Surrogate-model predictions (not first-principles results):

1. CaTiN₂ (001) (space group P4/nmm, #129): ML-DFT-r2SCAN ionization energy 3.2 eV
2. R-3m Ca₂PI(0001) with a Fm-3m Ir(111) overlayer: ML-r2SCAN+rVV10 with HSE06 band edges (remark: this method failed a lab check) n-type barrier height 1.4 eV